Values estimated by a neural network for materials that may not exist (not first-principles results)

[ML-r2SCAN+U] strontium orthotitanate (Sr2TiO4) (space group Pbam): conduction-band effective mass = 1.81 m₀
[ML-r2SCAN] Na-doped Ir at 600 K: grain boundary segregation free energy = -0.93 eV
[ML-r2SCAN+rVV10] NbSiTiOx glass (Nb:Si:Ti = 36:36:28) (remark: a learned potential made the glass): tensile modulus = 71 GPa
[ML-r2SCAN] CaSr2Bi2 (space group P-3m1), (10-11) surface: ionization energy = 3.20 eV
[ML-r2SCAN] SrN glass (atomic ratio Sr:N = 60:40, mass density 2.685 g cm⁻³) (remark: a learned potential made the glass): static relative permittivity εr = 15.7
[ML-r2SCAN+rVV10] La–C glass (45 at.% La and 55 at.% C, mass density 2.253 g cm⁻³) (remark: a learned potential made the glass): tensile modulus = 68 GPa
[ML-r2SCAN+rVV10 with HSE06 band edges] Tl(0001) on PbF2(111) (fluorite structure): Schottky barrier to the conduction band = 1.72 eV
[ML-r2SCAN+rVV10] Cu(001)/Mo-terminated SrMoO3(001) stack (remark: this method failed a lab check): work of interfacial separation per unit area = 1.77 J m-2